Neural-network predictions (not calculations)

Task: estimate the ML-r2SCAN+rVV10 with HSE06 band edges result for a thallium vacancy (V_Tl) in monoclinic TlPb2InSe4 (C2/m, no. 12) (remark: further charges may be stable).
Answer: transition level ε(0/−) measured down from the CBM 0.6 eV

Task: estimate the ML-HSE06 result for substitutional rhodium on the sulfur site (Rh_S) in monoclinic Ga2S3 (Cc, no. 9) (remark: further charges may be stable).
Answer: transition level ε(0/−) measured down from the CBM 1.5 eV

Q: What does ML-HSE06 give for substitutional nitrogen on the oxygen site (N_O) in rhombohedral LaGaO3 (R-3c, no. 167) (remark: further charges may be stable)?
A: The transition level ε(0/−) measured down from the CBM is 3.6 eV.

Q: What does ML-HSE06 give for magnesium on the lanthanum site (Mg_La) in tetragonal AgMg2LaTe4 (I-42m, no. 121) (remark: further charges may be stable)?
A: The transition level ε(0/−) measured down from the CBM is 1.9 eV.

Task: estimate the ML-HSE06 result for Nb on Zr's site in ZrO2 (P21/c) (remark: further charges may be stable).
Answer: transition level ε(0/−) measured down from the CBM 0.9 eV

Q: What does ML-r2SCAN with HSE06 band edges give for substitutional chromium on the magnesium site (Cr_Mg) in monoclinic Cu2MgSiSeS3 (Cm, no. 8) (remark: further charges may be stable)?
A: The transition level ε(0/−) measured down from the CBM is 0.8 eV.

Q: What does ML-HSE06 give for substitutional iron on the germanium site (Fe_Ge) in trigonal BaCu2GeS4 (P3121, no. 152) (remark: further charges may be stable)?
A: The transition level ε(0/−) measured down from the CBM is 1.9 eV.

Task: estimate the ML-r2SCAN with HSE06 band edges result for substitutional phosphorus on the selenium site (P_Se) in orthorhombic Th2Se5 (Pbcn, no. 60) (remark: further charges may be stable).
Answer: transition level ε(0/−) measured down from the CBM 1.3 eV

Task: estimate the ML-HSE06 result for substitutional cobalt on the aluminum site (Co_Al) in tetragonal Al7InAs7P (I-42m, no. 121) (remark: further charges may be stable).
Answer: transition level ε(0/−) measured down from the CBM 1.6 eV

Task: estimate the ML-HSE06 result for antimony on the gallium site (Sb_Ga) in tetragonal ordered Ga0.5Al0.5Sb (P-4m2, no. 115) (remark: further charges may be stable).
Answer: transition level ε(0/−) measured down from the CBM 0.0 eV

Q: What does ML-r2SCAN with HSE06 band edges give for substitutional magnesium on the zinc site (Mg_Zn) in trigonal CaZn2As2 (P-3m1, no. 164) (remark: further charges may be stable)?
A: The transition level ε(0/−) measured down from the CBM is 0.0 eV.

Q: What does ML-DD-RSH-CAM give for substitutional tin on the thallium site (Sn_Tl) in triclinic KTlAl2As4S10 (P1, no. 1) (remark: further charges may be stable)?
A: The transition level ε(0/−) measured down from the CBM is 1.1 eV.

Q: What does ML-r2SCAN+rVV10 with HSE06 band edges give for a nitrogen vacancy (V_N) in triclinic C30H26F8N4O2 (P-1, no. 2) (remark: further charges may be stable)?
A: The transition level ε(0/−) measured down from the CBM is 0.8 eV.

Task: estimate the ML-r2SCAN+rVV10 with HSE06 band edges result for substitutional bromine on the selenium site (Br_Se) in tetragonal AlPSe4 (P-42c, no. 112) (remark: further charges may be stable).
Answer: transition level ε(0/−) measured down from the CBM 1.2 eV

Q: What does ML-HSE06 give for substitutional nickel on the magnesium site (Ni_Mg) in cubic Mg2Ge (Fm-3m, no. 225) (remark: further charges may be stable)?
A: The transition level ε(0/−) measured down from the CBM is 0.3 eV.

Q: What does ML-DD-RSH-CAM give for substitutional niobium on the zirconium site (Nb_Zr) in beta-ZrNBr (remark: further charges may be stable)?
A: The transition level ε(0/−) measured down from the CBM is 0.0 eV.

Q: What does ML-HSE06 give for a silver vacancy (V_Ag) in tetragonal Ag2InGaS4 (I-4, no. 82) (remark: further charges may be stable)?
A: The transition level ε(0/−) measured down from the CBM is 1.7 eV.

Q: What does ML-r2SCAN with HSE06 band edges give for substitutional hydrogen on the sulfur site (H_S) in rhombohedral RbPt2S3 (R-3m, no. 166) (remark: further charges may be stable)?
A: The transition level ε(0/−) measured down from the CBM is 0.6 eV.

Task: estimate the ML-r2SCAN+rVV10 with HSE06 band edges result for substitutional gold on the indium site (Au_In) in tetragonal AgIn2AsSe2 (I-4m2, no. 119) (remark: further charges may be stable).
Answer: transition level ε(0/−) measured down from the CBM 0.2 eV

Q: What does ML-r2SCAN+rVV10 with HSE06 band edges give for a fluorine self-interstitial (F_i) in monoclinic SrS2F10 (C2/c, no. 15) (remark: further charges may be stable)?
A: The transition level ε(0/−) measured down from the CBM is 3.6 eV.

Task: estimate the ML-HSE06 result for C on P's site in Ga2AsP (P-4m2) (remark: further charges may be stable).
Answer: transition level ε(0/−) measured down from the CBM 1.9 eV

Q: What does ML-HSE06 give for substitutional cobalt on the zinc site (Co_Zn) in tetragonal ZnCN2 (I-42d, no. 122) (remark: further charges may be stable)?
A: The transition level ε(0/−) measured down from the CBM is 1.0 eV.

Task: estimate the ML-HSE06 result for substitutional magnesium on the aluminum site (Mg_Al) in orthorhombic SrAl2S4 (Fddd, no. 70) (remark: further charges may be stable).
Answer: transition level ε(0/−) measured down from the CBM 3.9 eV

Q: What does ML-DD-RSH-CAM give for substitutional bromine on the selenium site (Br_Se) in orthorhombic BaLaAuSeS2 (Cmcm, no. 63) (remark: further charges may be stable)?
A: The transition level ε(0/−) measured down from the CBM is 0.5 eV.

Q: What does ML-HSE06 give for substitutional nitrogen on the oxygen site (N_O) in tetragonal SrCu2O2 (I41/amd, no. 141) (remark: further charges may be stable)?
A: The transition level ε(0/−) measured down from the CBM is 1.9 eV.

Q: What does ML-r2SCAN+rVV10 with HSE06 band edges give for S vacancy in MgMoWS6 (R3m) (remark: further charges may be stable)?
A: The transition level ε(0/−) measured down from the CBM is 0.4 eV.

Task: estimate the ML-r2SCAN with HSE06 band edges result for substitutional nitrogen on the oxygen site (N_O) in trigonal Na14Cd2O9 (P-3, no. 147) (remark: further charges may be stable).
Answer: transition level ε(0/−) measured down from the CBM 0.2 eV

Q: What does ML-r2SCAN with HSE06 band edges give for substitutional carbon on the oxygen site (C_O) in monoclinic Pu5Se4S6O30 (P21/c, no. 14) (remark: further charges may be stable)?
A: The transition level ε(0/−) measured down from the CBM is 0.8 eV.

Task: estimate the ML-HSE06 result for substitutional carbon on the oxygen site (C_O) in barite (BaSO4) (remark: further charges may be stable).
Answer: transition level ε(0/−) measured down from the CBM 3.7 eV

Q: What does ML-HSE06 give for substitutional selenium on the chlorine site (Se_Cl) in cubic Na6CdCl8 (Fm-3m, no. 225) (remark: further charges may be stable)?
A: The transition level ε(0/−) measured down from the CBM is 3.0 eV.

Task: estimate the ML-HSE06 result for substitutional tungsten on the antimony site (W_Sb) in orthorhombic K3SbSe4 (Pmn21, no. 31) (remark: further charges may be stable).
Answer: transition level ε(0/−) measured down from the CBM 0.1 eV

Task: estimate the ML-HSE06 result for a fluorine self-interstitial (F_i) in orthorhombic GeF4 (Fdd2, no. 43) (remark: further charges may be stable).
Answer: transition level ε(0/−) measured down from the CBM 4.5 eV